crystal; symmetry; system; functional; remark; result
In₆Mg₃P₄S₂₂; No. 4; -; ML-DFT (r2SCAN); -; effective mass of holes 4.0 m0
Rh(001)/rock salt-structured ScN(001) interface; -; -; ML-r2SCAN+rVV10 with HSE06 band edges; -; electron injection barrier 0.12 eV
InGaAs₂(110)–Hf₂Au interface; -; -; ML-DFT (r2SCAN); -; interfacial energy 0.25 J m⁻²
amorphous Ni58Zr42 oxide; -; -; ML-r2SCAN+rVV10; a learned potential made the glass; E-modulus 125 GPa
NiCu₃Se₄; No. 121; -; ML-DFT (r2SCAN); -; estimated band gap 0.00 eV
Cr₃Al₄Mg₂Te₁₂; No. 12; (001) face; ML-r2SCAN+rVV10; -; E_vac − EF 4.32 eV
Be₂Ta₄N; No. 12; (001) face; ML-r2SCAN+rVV10; -; surface energy γ 3.10 J m⁻²
Ni₂GeIr; No. 11; neutral vacant Ni site, Ni-rich; ML-DFT (r2SCAN); -; defect formation enthalpy ΔHf 0.68 eV
P dissolved in Cu at 900 K; -; -; ML-DFT (r2SCAN); -; ΔG_seg at grain boundaries -0.83 eV
non-crystalline Hf–Ba–O (27 at.% Hf, 9.5 at.% Ba and 63.5 at.% O); -; -; ML-DFT (r2SCAN); a learned potential made the glass; total dielectric constant (electronic + ionic) 16.7
non-crystalline Zr₂₇.₇Ge₃Hf₂.₇O₆₆.₇; -; -; ML-DFT (r2SCAN); a learned potential made the glass; total dielectric constant (electronic + ionic) 22.1
non-crystalline Al–Zr–Hf–O (34.8 at.% Al, 2.3 at.% Zr, 2 at.% Hf and 60.9 at.% O); -; -; ML-r2SCAN with HSE06's shift; "a learned potential made the glass; this method failed a lab check"; estimated Tauc optical gap 5.76 eV
Zr(0001) (P6₃/mmc) on TiO₂(100) (P4₂/mnm); -; -; ML-r2SCAN+rVV10; this method failed a lab check; work of separation 2.93 J m⁻²
GaZn₄AlTi₃O₁₃; No. 2; Al antisite on the Ga site; an ML model of the study of a defect (r2SCAN, against HSE06's band edges, with one trapped carrier's self-interaction removed); further charges may be stable; defect formation energy for a midgap Fermi level, minimized over the allowed atomic chemical potentials 0.07 eV
Ta₁₂H₉NiN₃O₄; No. 2; -; ML-r2SCAN+rVV10; -; estimated band gap 0.00 eV
Cd(0001)/fluorite-structured SrF₂(110) interface; -; -; ML-r2SCAN+rVV10 with HSE06 band edges; -; electron injection barrier 3.66 eV
ZnO/Al0.3125Ga0.6875N on GaN(0001); -; -; ML-HSE06 + SOC; this method failed a lab check; valence band step from Al₀.₃₁₂₅Ga₀.₆₈₇₅N to ZnO 0.31 eV
ML InSe/NbC(100); -; -; ML-r2SCAN+rVV10; -; unrelaxed separation energy per unit area 0.53 J m⁻²
β-In0.5Ga1.5O3/β-Al0.25Ga1.75O3 on β-Al0.5In0.25Ga1.25O3(010); -; -; an ML model of a dielectric-dependent hybrid + SOC; this method failed a lab check; conduction band step from β-In₀.₅Ga₁.₅O₃ to β-Al₀.₂₅Ga₁.₇₅O₃ 0.70 eV
Hf in W at 550 K; -; -; ML-DFT (r2SCAN); -; ΔG_seg at grain boundaries -0.66 eV
Ir₂RuCr₃; No. 123; -; ML-DFT (r2SCAN); -; ωp 5.35 eV
HgZr4N3; R3m; (11-20) surface; ML-DFT (r2SCAN); -; E_vac − EF 3.07 eV
PtNi₉Cr₂ZnY₂; No. 115; -; ML-DFT (r2SCAN); -; bulk elastic modulus 156 GPa
Sn₂Th₂K₂Te₃H₂Se; No. 12; -; ML-hybrid DFT (HSE06); -; estimated band gap 0.76 eV
Fe₂RbS₃; No. 63; vacant S site, in the growth that favours it most; ML-r2SCAN+rVV10 with HSE06 band edges; further charges may be stable; midgap formation energy 1.65 eV
Mo(110) (Im3̄m) on Cu₃Ge(100) (Pmmn); -; -; ML-r2SCAN+rVV10; this method failed a lab check; work of separation 3.91 J m⁻²
Sn₃NiSr; No. 65; neutral vacant Sn site, Sn-rich; ML-DFT (r2SCAN); -; defect formation enthalpy ΔHf 1.44 eV
CuRh2S4; Fd-3m; neutral Cu vacancy, Cu-rich; ML-DFT (r2SCAN); -; defect formation enthalpy ΔHf 1.68 eV
ZrNd₂La₂K₄CO₁₂; No. 4; -; ML-hybrid DFT (HSE06); -; high-frequency relative permittivity 3.30
BaS₂; No. 43; -; ML-DFT (r2SCAN); -; r2SCAN electronic dielectric constant 4.46
Ni3CaMn2O8; P4mm; -; ML-r2SCAN+U and HSE06; -; static k value 13.5
ordered MgSe₀.₅S₀.₅; No. 160; -; ML-DFT (r2SCAN); -; r2SCAN electronic dielectric constant 4.00